Within ML-r2SCAN+rVV10, a-Zn-Si-Sn-O (cation ratio Zn:Si:Sn = 56:32:12) (remark: a learned potential made the glass) is found to have a formation energy per atom of -2.14 eV atom⁻¹.
Within ML-r2SCAN+rVV10, the (310) surface of CdZn2BeTe4 (space group C2/c) is found to have a surface formation energy of 0.42 J/m2.
Within ML-RPBE, a (01-12)-oriented surface of Fe2Co6Sn3Ge (space group #143) is found to have a ΔE_O (RPBE) of -0.06 eV.
A (201)-oriented surface of Cs2Cd2O3 (space group #12) was studied in ML-DFT (r2SCAN), where its valence band maximum below the vacuum level equals 2.91 eV.
A (112)-oriented surface of LiRh2Al (space group #139) was studied in ML-r2SCAN+rVV10, where its surface formation energy equals 2.12 J/m2.
Within ML-r2SCAN with HSE06 band edges, the Ca_i defect in calcium metagermanate (space group #221) (at the chemical potential limit most favorable to the defect) (remark: further charges may be stable) is found to have a ΔHf (EF = E_VBM + Eg/2) of 5.48 eV.
Within ML-hybrid DFT (HSE06), Tl3InSb2Te2Se4 (space group #42) is found to have an estimated band-gap energy of 0.47 eV.
La2HfO4S (space group #14) was studied in ML-r2SCAN+rVV10, without spin-orbit coupling, over all directions, where its electron effective mass m* equals 1.31 mₑ.
Cr2AlC (0001) (P63/mmc)/PtSe2 (0001) (P-3m1) was studied in ML-r2SCAN+rVV10 (remark: this method failed a lab check), where its work of separation equals 2.41 J/m2.
Y8Ge3AsS4 (space group #166) was studied in ML-DFT (r2SCAN), where its estimated band-gap energy equals 0.00 eV.
Within ML-DFT (r2SCAN), the Ga_Pt + Pt_Ga antisite pair in Ni3Pt4Ga2 (space group #12) (charge: 0) is found to have a swap energy ΔE_swap for two nearby atoms of 0.64 eV.
the PbGeO3/LaAlxGa1−xO3 (x = 0.25) interface grown on LaAlO3(001) was studied in an ML model of a dielectric-dependent hybrid + SOC (remark: this method failed a lab check), where its valence band step from LaAl0.25Ga0.75O3 to PbGeO3 equals 0.88 eV.
Within ML-r2SCAN with HSE06 band edges, a LaZn5/c-BN (001) stack (remark: this method failed a lab check) is found to have an n-type SBH of 3.31 eV.
Ce3Al2I2 (space group #12) was studied in ML-r2SCAN+rVV10, where its plasma frequency ωp equals 1.34 eV.
Within ML-DFT (r2SCAN), an ErGa2/AlN (10-10) stack is found to have an interface energy per unit area of 1.68 J/m2.
Al3Si4Sb3 (space group Imm2) was studied in ML-DFT (r2SCAN), where its estimated band-gap energy equals 0.54 eV.